# Surrogate-model predictions for materials that may not exist (not calculations)

Q: What does ML-r²SCAN give for Y3LuO6 (space group R-3)?
A: The energy difference between the first and second conduction bands is 0.65 eV.

Task: estimate the ML-r²SCAN result for Bi2LuS4I (space group P4/mmm).
Answer: energy difference between the first and second conduction bands 0.56 eV

Task: estimate the ML-r²SCAN result for AgNdSrSe2S (space group Cmcm).
Answer: energy difference between the first and second conduction bands 0.21 eV

Task: estimate the ML-r2SCAN+rVV10 result for CaRbTeF (space group R3m).
Answer: energy difference between the first and second conduction bands 1.65 eV

Task: estimate the ML-r2SCAN+rVV10 result for BiYOSe2 (space group P4/nmm).
Answer: energy difference between the first and second conduction bands 0.00 eV

Q: What does ML-r2SCAN+rVV10 give for Sc2PoS2 (space group Immm)?
A: The energy difference between the first and second conduction bands is 0.35 eV.

Q: What does ML-r²SCAN give for RbV3O8 (space group P21/m)?
A: The energy difference between the first and second conduction bands is 0.04 eV.

Q: What does ML-r²SCAN give for VGaSr2S6 (space group Fddd)?
A: The energy difference between the first and second conduction bands is 0.02 eV.

Q: What does ML-r2SCAN+rVV10 give for C16H17BrN2O3 (space group P-1)?
A: The energy difference between the first and second conduction bands is 0.07 eV.

Task: estimate the ML-r²SCAN result for AgBa3HBrF3 (space group Imm2).
Answer: energy difference between the first and second conduction bands 1.44 eV

Q: What does ML-r2SCAN+rVV10 give for C14H18N2OS (space group P-1)?
A: The energy difference between the first and second conduction bands is 0.09 eV.

Q: What does ML-r2SCAN+rVV10 give for Cd11RbAs3I14 (space group C2/m)?
A: The energy difference between the first and second conduction bands is 0.52 eV.

Q: What does ML-r2SCAN+rVV10 give for C12H14AgN7O3 (space group C2/c)?
A: The energy difference between the first and second conduction bands is 0.00 eV.

Task: estimate the ML-r2SCAN+rVV10 result for beryllium fluoride (BeF2) (space group P42/mnm).
Answer: energy difference between the first and second conduction bands 2.82 eV

Task: estimate the ML-r²SCAN result for PdHgCs2F6 (space group P1).
Answer: energy difference between the first and second conduction bands 1.21 eV

Task: estimate the ML-r2SCAN+rVV10 result for Ba6Sb3As (space group P21/c).
Answer: energy difference between the first and second conduction bands 0.20 eV